Estimated by a model fitted to DFT

Within estimated r²SCAN+rVV10, orthorhombic TcP3(100) with a tetragonal CaWO4(101) overlayer is found to have an interface separation energy of 0.4 J m⁻².
R-3m Sr3P2O8(01-12) on Ia-3 Y2O3(110) was studied in estimated r²SCAN+rVV10, where its interface separation energy equals 1.4 J m⁻².
Within estimated r²SCAN+rVV10, cubic Cr3Si(111) with a cubic YH2(111) overlayer is found to have an interface separation energy of 3.2 J m⁻².
Within estimated r²SCAN+rVV10, F-43m NiMnSb(110) on Fm-3m CaTe(100) (remark: this method failed a lab check: work of separation) is found to have an interface separation energy of 0.7 J m⁻².
tetragonal Ta3B2(100) with a trigonal TiTe2(0001) overlayer was studied in estimated r²SCAN+rVV10, where its interface separation energy equals 1.7 J m⁻².
cubic Sc2O3(100) with a cubic TiRe(100) overlayer was studied in estimated r²SCAN+rVV10 (remark: this method failed a lab check: work of separation), where its interface separation energy equals 1.7 J m⁻².
cubic TbHg(100) with a tetragonal TiAl3(101) overlayer was studied in estimated r²SCAN+rVV10, where its interface separation energy equals 2.9 J m⁻².
I4/mcm CoSn2(110) on Pnma PbCl2(001) was studied in estimated r²SCAN+rVV10 (remark: this method failed a lab check: work of separation), where its interface separation energy equals 0.4 J m⁻².
Within estimated r²SCAN+rVV10, orthorhombic NiSi(111) with an orthorhombic RuB2(100) overlayer is found to have an interface separation energy of 3.5 J m⁻².
Pbcn Mo2C(010) on P42/mnm TiO2(101) was studied in estimated r²SCAN+rVV10 (remark: this method failed a lab check: work of separation), where its interface separation energy equals 3 J m⁻².
Within estimated r²SCAN+rVV10, the Tl(0001)/anatase-structured TiO2(001) interface (remark: this method failed a lab check: a work of adhesion's change between two substrates) is found to have a work of interfacial separation per unit area of 0.5 J m⁻².
Within estimated r²SCAN+rVV10, cubic LiF(100) with a tetragonal Cu2WS4(001) overlayer is found to have an interface separation energy of 0.2 J m⁻².
Pm-3m HfIr3(111) on Pm-3m VIr3(111) was studied in estimated r²SCAN+rVV10, where its interface separation energy equals 6.4 J m⁻².
Within estimated r²SCAN+rVV10, cubic SrCl2(111) with a tetragonal CrO2(100) overlayer (remark: this method failed a lab check: work of separation) is found to have an interface separation energy of 0.7 J m⁻².
rhombohedral Ga2O3(10-11) with a tetragonal MnIr(110) overlayer was studied in estimated r²SCAN+rVV10 (remark: this method failed a lab check: work of separation), where its interface separation energy equals 2.2 J m⁻².
Within estimated r²SCAN+rVV10, rhombohedral MgTiO3(0001) with an orthorhombic Ca2Si(100) overlayer is found to have an interface separation energy of 1.8 J m⁻².
orthorhombic NdBO3(011) with a tetragonal MoO2(101) overlayer was studied in estimated r²SCAN+rVV10 (remark: this method failed a lab check: work of separation), where its interface separation energy equals 1.4 J m⁻².
trigonal CaI2(0001) with a cubic Pd(110) overlayer was studied in estimated r²SCAN+rVV10 (remark: this method failed a lab check: work of separation), where its interface separation energy equals 0.7 J m⁻².
Ca(001) on ZrSi(210) (FeB structure) was studied in estimated r²SCAN+rVV10 (remark: this method has passed no lab check, and failed one on pairs that react), where its work of interfacial separation per unit area equals 1.7 J m⁻².
monoclinic Pt5Se4(001) with a cubic ZrRu(100) overlayer was studied in estimated r²SCAN+rVV10, where its interface separation energy equals 3.4 J m⁻².
Within estimated r²SCAN+rVV10, Pm-3m SmRh(100) on Pnma SrRuO3(010) is found to have an interface separation energy of 4.9 J m⁻².
Within estimated r²SCAN+rVV10, monoclinic AlNbO4(110) with a cubic ZrCoBi(110) overlayer is found to have an interface separation energy of 1.6 J m⁻².
orthorhombic SrSnO3(010) with a cubic Na(110) overlayer was studied in estimated r²SCAN+rVV10 (remark: this method failed a lab check: work of separation), where its interface separation energy equals 1.9 J m⁻².
Within estimated r²SCAN+rVV10, R-3m Ba2NF(10-14) on Pnma LaInO3(001) is found to have an interface separation energy of 1 J m⁻².